Estimates, from a fitted model

# ML-estimated c-axis length [Å]; ML-estimated coefficient of thermal conductivity [W m⁻¹ K⁻¹]; ML-estimated elastic modulus [GPa]; ML-estimated atomic volume Ω [Å³]
P63/mmc NaCdP, 7.25 2.4 60 21.8
P63/mmc YbFe3C3, 7.09 7.5 193 10.77
GaAsF$_6$ (R$\bar{3}$, #148), 10.42 2.1 38.1 13.66
P-31m Ag3Fe(GeN)6, 8.27 3.3 141 14.29
OGe (P6$_3$mc, #186), 5.53 8 61 15.91
BaLa$_2$NiS$_5$ (I4/mcm, #140), 12.97 1.0 81 23.6
ordered Sc$_{1.5}$Ga$_{0.5}$N (P6$_3$/mmc, #194), 17.29 23 242 14.16
R-3m Bi2Se2.06S0.94, 27.68 1.1 53 27.7
Mo$_{0.5}$Mn$_{4.5}$SiB$_2$ (I4/mcm, #140), 10.07 10 287 10.45
CeAgCdAs$_2$ (P$\bar{3}$m1, #164), 7.50 1.4 80 23.4
P-3m1 Na3TbSb2, 8.83 1.6 53 27.5
Li$_3$TbSb$_2$ (P$\bar{3}$m1, #164), 7.14 2.3 80 21.2
HoSi₂Pt₂ (I4/mmm, no. 139), 9.79 22 127 16.80
Fe$_2$Ag$_6$GeSe$_8$ (P$\bar{4}$m2, #115), 7.94 0.47 37.0 23.4
Zn$_{0.62}$Ca$_{0.38}$Fe$_2$As$_2$ (I4/mmm, #139), 12.27 2.2 85 16.03
I41/a ReH4PO4, 7.45 2.2 35.4 10.71
CaSiMo$_2$ (P6$_3$/mmc, #194), 10.03 15 160 18.40
LaAg$_{0.6}$Au$_{0.4}$Sb$_2$ (P4/nmm, #129), 11.71 19 87 26.1
Tm$_{12}$Cr$_{2.07}$Pb$_{2.93}$ (I4/mmm, #139), 7.81 1.1 85 26.8
KFeRh$_4$C$_4$ (I4$_1$/a, #88), 7.11 10 142 13.61
TeSiO$_4$ (I4$_1$/amd, #141), 8.48 3.5 103 12.98
Al$_{0.57}$Sc$_{0.43}$N (P6$_3$mc, #186), 7.30 12 249 11.23
ErZnFeO$_4$ (R$\bar{3}$m, #166), 17.62 5.3 167 11.94
AgO$_2$Tb (R$\bar{3}$m, #166), 19.29 5.6 88 16.68
Ca$_2$InCO$_6$ (R3, #146), 13.47 3.4 114 12.40
BS$_{0.97}$Se$_{0.03}$ (R$\bar{3}$m, #166), 23.34 66 99 14.14